Estimates for ideal, clean interfaces

## I4/mmm Th2N2Te(103) on R-3m SmSI(0001)
ML-r2SCAN+rVV10 results
work of separation: 0.43 J/m²

## hexagonal Ta4AlC3(0001) on top of cubic HfW2(110)
ML-r2SCAN+rVV10 results
work of separation: 4.87 J/m²

## CaF2-type NiSi2(110) on top of MgCu2-type HfMo2(110)
ML-r2SCAN+rVV10 results
work of separation: 4.22 J/m²

## cubic V3Sn(110) on top of face-centered cubic Au(110)
ML-r2SCAN+rVV10 results
work of separation: 4.45 J/m²

## rhombohedral Ni3C(10-14) on top of cubic InSb(110)
ML-r2SCAN+rVV10 results
remark: this method failed a lab check: work of separation
work of separation: 2.92 J/m²

## cubic InAs(110) on top of pyrochlore Lu2Sn2O7(110)
ML-r2SCAN+rVV10 results
work of separation: 0.74 J/m²

## cubic YZn(110) on top of orthorhombic Sr3GeO(100)
ML-r2SCAN+rVV10 results
remark: this method failed a lab check: work of separation
work of separation: 1.05 J/m²

## palmierite-type Sr3V2O8(01-12) on top of cubic LiBr(100)
ML-r2SCAN+rVV10 results
work of separation: 0.66 J/m²

## monoclinic Pt3Si(10-1) on top of hexagonal MoP(0001)
ML-r2SCAN+rVV10 results
work of separation: 4.4 J/m²

## Fm-3m Pt(111) on Pm-3m LaCd(110)
ML-r2SCAN+rVV10 results
work of separation: 4.04 J/m²

## Li(110)/Fe2P-type Pd2Si(0001)
ML-r2SCAN+rVV10 results
remark: this method has passed no lab check, and failed one on pairs that react
work of separation: 2.31 J/m²

## MgCu2-type YNi2(100) on top of tetragonal YSi2(001)
ML-r2SCAN+rVV10 results
work of separation: 3.41 J/m²

## γ-Sr2GeSe4(010) on top of orthorhombic K2S3(100)
ML-r2SCAN+rVV10 results
work of separation: 0.76 J/m²

## Pm-3m RuAl(110) on Pca21 PtGeSe(100)
ML-r2SCAN+rVV10 results
remark: this method failed a lab check: work of separation
work of separation: 2.43 J/m²

## Pm-3m HfRu(110) on R-3m RbTmO2(10-11)
ML-r2SCAN+rVV10 results
remark: this method failed a lab check: work of separation
work of separation: 1.32 J/m²

## Fm-3m Cu(100) on P-3m1 PtS2(0001)
ML-r2SCAN+rVV10 results
remark: this method failed a lab check: work of separation
work of separation: 1.47 J/m²